Machine-learning estimates, not calculations

Calculations on Ir(100) deposited on Rb2O(100) with ML-estimated r²SCAN+rVV10 (remark: this method failed a lab check: work of separation) yield a work per unit area to separate the interface into two free surfaces of 0.71 J m-2.